Neural-network predictions for possibly hypothetical materials (not calculations).

We ran ML-r²SCAN on Ti2Mn2Rh2GeSi (space group P-4m2) and found that its elastic constant C66 is 125.4 GPa. We ran ML-r²SCAN on HTaO2 (space group I4_1/amd) and found that its polaron binding energy for electrons is 157 meV. We ran ML-r²SCAN shifted to the HSE06 gap on Ba3CdTi2S8 (space group P-3m1) and found that its refractive index n (λ → ∞) is 2.43. We ran ML-r²SCAN on RhVY2N (space group P4/mmm) and found that its solar absorptance α_s (opaque) is 48.4 %. When Ca2SrIr9 (space group R-3m) is calculated with ML-r²SCAN, the ε_2 at 5 eV excluding the intraband (Drude) term is 6.34. When Y2GeS (space group R-3m) is calculated with ML-r²SCAN+rVV10, the ε_2 at 0.5 eV excluding the intraband (Drude) term is 13.4. When HfMnTa2 (space group P3m1) is calculated with ML-r²SCAN, the energy change from FM to the most stable non-FM ordering is -9 meV per magnetic atom. When Mg3Ni2RuGa3 (space group P-62m) is calculated with ML-r²SCAN, the average elastic wave velocity v_m is 3.15 km s⁻¹. We ran ML-r²SCAN on UY2O6 (space group P4_2/mnm) and found that its phonon zero-point energy E_ZP is 58.9 meV atom⁻¹. We ran ML-HSE on BaLi2Cs2Cl6 (space group C2/m) and found that its estimated E_g^SOC is 6.30 eV. We ran ML-r²SCAN+rVV10 with HSE06 band edges on interstitial H in Rb4Au6S5 (space group P-62c) (in the growth that favours it most) (remark: further charges may be stable) and found that its defect formation energy of the +1 charge state for E_F at the valence band edge is 0.48 eV. We ran ML-r²SCAN+rVV10 with HSE06 band edges on a hydrogen interstitial in AlSr2GeP (space group P2_1/m) (in the growth that favours it most) (remark: further charges may be stable) and found that its defect formation energy of the -1 charge state for E_F at the valence band edge is 1.28 eV.